Hf8C4N3 (space group C2/m) / ML-r2SCAN meta-GGA / Drude plasma frequency 3.83 eV
C6H16F4CoLi2 (space group C2/c) / ML-r²SCAN+rVV10 / m_e* 32 m0
TiSi2(001) (Fddd)/MgF2(100) (P4_2/mnm) interface / ML-r²SCAN+rVV10 (remark: this method failed a lab check) / work of separation 0.64 J/m²
Na(110) on LiF(001) (rock salt structure) / ML-r²SCAN+rVV10 with HSE06 band edges / electron barrier height 4.65 eV